Estimates, from a fitted model

Columns: ML-estimated band-gap energy [eV]; ML-estimated thermal conductivity [W/(m K)]; ML-estimated formation enthalpy [eV/at.]; ML-estimated average volume per atom [Å^3]
WSe1.9S0.1: 1.63 24.1 -0.64 20
K3Al3Ge7Se20: 2.40 0.72 -0.72 27
Ca4GdGa3O10: 5.00 2.45 -2.97 13.8
Cs0.06K1.94PtI6: 1.35 0.62 -0.85 38
LiAgIn2O4: 2.67 4.97 -1.62 12.8
In0.99Ga0.01Sb: 0.20 10.0 -0.15 34
Cs4FeF6: 3.77 0.78 -2.78 23
Bi2S6Sn3: 0.71 0.82 -0.45 25